Estimates, from a fitted model

ML-estimated average volume per atom [Å³/atom]:
BaVClO4, 17.01
IClF, 26.6
Cl0.99Br0.01, 28.4
SrMgDyBiO6, 13.00
GaZn3As3, 20.7
Al2IrC4Cl7O4, 23.0
Ag3VSe2O2, 20.4
Pr2Cu2Mg, 23.7
Na2FeTeC6O6, 16.52
LiH6C4N1.7ClO0.3, 10.43
PrBi2Pd, 25.8
TbB2Ni3, 11.47
RbCrIO3, 20.3
IrPOF7, 13.55
TaAlGa (Pnma), 16.04
Ta5N8, 11.61
Ca8H5F2PN3O, 14.91
CaCl6Zr, 29.2
Ta10I3Se40, 26.9
Ba1.95Sr0.05Cu2ZrSe5, 24.8
Hf3GeC, 16.57
Gd4W4O11, 12.73
EuB(AsO4)2, 12.57
Sr8PtGe2O14 (C2), 14.54